Compound, Space group, Theory, Mean linear thermal expansion coefficient at 300 K from r2SCAN [10⁻⁶/K]
Mo4Ni4Si7, I4/mmm, "ML-r2SCAN, quasi-harmonic to first order", 8.1
AlMnTe3, P-31m, "ML-r2SCAN+rVV10, quasi-harmonic to first order", 13.7